Within ML-r2SCAN, Hf3Pt4Nb2 (C2/m, No. 12) is found to have an Im ε_inter at ħω = 2 eV of 23.6.

Ba2Ag3SnSb4 (P-4m2, No. 115) was studied in ML-r2SCAN+rVV10, where its Im ε_inter at ħω = 2 eV equals 15.6.

Y6P3SeO2 (C2/m, No. 12) was studied in ML-r2SCAN, where its Im ε_inter at ħω = 2 eV equals 2.03.

Within ML-r2SCAN, In6SnP (P4/mmm, No. 123) is found to have an Im ε_inter at ħω = 2 eV of 26.9.

Ba6Sn3Bi4Sb2 (Pm) was studied in ML-r2SCAN+rVV10, where its Im ε_inter at ħω = 2 eV equals 13.1.

TiRh4Zn3 (P4/mmm, No. 123) was studied in ML-r2SCAN, where its Im ε_inter at ħω = 2 eV equals 23.5.

Within ML-r2SCAN, NiGa2Ru (P4/mmm, No. 123) is found to have an Im ε_inter at ħω = 2 eV of 17.3.

In2Zr3Te6 (C2/m, No. 12) was studied in ML-r2SCAN, where its Im ε_inter at ħω = 2 eV equals 9.2.

Within ML-r2SCAN, Sc2MnZnC (P4/mmm) is found to have an Im ε_inter at ħω = 2 eV of 14.3.

Within ML-r2SCAN, Ca2Cu3Zn8Al6 (Cmcm, No. 63) is found to have an Im ε_inter at ħω = 2 eV of 34.8.

HfV5 (Cmmm) was studied in ML-r2SCAN, where its Im ε_inter at ħω = 2 eV equals 21.5.

Sr2Rh3PtSb4 (P-4m2, No. 115) was studied in ML-r2SCAN, where its Im ε_inter at ħω = 2 eV equals 9.1.

Within ML-r2SCAN, CaIn3Ru (Pmmm, No. 47) is found to have an Im ε_inter at ħω = 2 eV of 20.6.

Y12ZnCu6 (P2/m, No. 10) was studied in ML-r2SCAN, where its Im ε_inter at ħω = 2 eV equals 15.0.

Within ML-r2SCAN, FeCu6Zn (Pma2, No. 28) is found to have an Im ε_inter at ħω = 2 eV of 18.0.

Pt6AuB3 (P1, No. 1) was studied in ML-r2SCAN, where its Im ε_inter at ħω = 2 eV equals 20.0.

ordered Al0.25In0.25Ga0.5CuTe2 (R-3m, No. 166) was studied in ML-r2SCAN+rVV10, where its Im ε_inter at ħω = 2 eV equals 4.61.

Within ML-r2SCAN, BrRu2Ga2B (P4/mmm) is found to have an Im ε_inter at ħω = 2 eV of 12.5.

Within ML-r2SCAN, MgAu5Ba2 (Fmm2, No. 42) is found to have an Im ε_inter at ħω = 2 eV of 12.5.

Th2MgSc3Sn2Ge2Pd5 (P4mm, No. 99) was studied in ML-r2SCAN, where its Im ε_inter at ħω = 2 eV equals 18.4.

Within ML-r2SCAN, Mg3F (Cmcm, No. 63) is found to have an Im ε_inter at ħω = 2 eV of 11.4.

Ti2NbMo5 (I4/mmm, No. 139) was studied in ML-r2SCAN, where its Im ε_inter at ħω = 2 eV equals 24.1.

Y2In3Si (Pmm2, No. 25) was studied in ML-r2SCAN, where its Im ε_inter at ħω = 2 eV equals 24.7.

Within ML-r2SCAN, CaYRhTi2 (C2/m, No. 12) is found to have an Im ε_inter at ħω = 2 eV of 17.0.

RbBa5AlZnN (Pmm2) was studied in ML-r2SCAN+rVV10, where its Im ε_inter at ħω = 2 eV equals 7.5.

Within ML-r2SCAN, InMn2Ge (P4/mmm, No. 123) is found to have an Im ε_inter at ħω = 2 eV of 23.4.

Within ML-r2SCAN, LaPt2Si2 (I4/mmm) is found to have an Im ε_inter at ħω = 2 eV of 11.0.

Zr8Al (I4/mmm) was studied in ML-r2SCAN, where its Im ε_inter at ħω = 2 eV equals 19.8.

InGa6Fe6Ag2Ir9 (R-3m) was studied in ML-r2SCAN, where its Im ε_inter at ħω = 2 eV equals 22.8.

Within ML-r2SCAN, Gd2Ag17 (R-3m, No. 166) is found to have an Im ε_inter at ħω = 2 eV of 6.8.

Within ML-r2SCAN, SrNi2Al2 (Cmcm, No. 63) is found to have an Im ε_inter at ħω = 2 eV of 11.6.

Within ML-r2SCAN, Mg2Sc3Bi25Ir5 (P3221) is found to have an Im ε_inter at ħω = 2 eV of 32.7.